ML-hybrid DFT (HSE06) gives InYTe3 in Ama2 a high-frequency dielectric constant of 7.34.
ML-hybrid DFT (HSE06) gives Sn4IrSr2 in P21/m an estimated band gap E_g of 0.00 eV.
ML-r²SCAN+rVV10 gives the (112) surface of GaZnSbSe in P-4m2 an ionisation energy of 5.08 eV.
ML-r²SCAN+rVV10 predicts that MgGaH5 in C2/c has an enthalpy of formation of -0.07 eV atom⁻¹.